# Estimates from a network trained on simulations for known or invented materials (not first-principles results)

SrAuTa6 (P4/mmm); ML-r²SCAN; intrinsic resistivity at 300 K 53 μΩ cm
MnAu₄ (#87); ML-r²SCAN (remark: without LO-TO splitting); highest-frequency Γ mode without LO–TO splitting 162 cm^-1
blossite (Cu₂V₂O₇); ML-PBEsol+U; high-frequency dielectric constant ε∞ 5.1
LaTa₄Al₈ (#139); ML-r²SCAN; bulk modulus B0 132 GPa